According to ML-DFT-HSE06, the (100) surface of Cs2RbPaF8 in Pbam (from the bulk band edges) has an E_vac − E_VBM of 8.37 eV.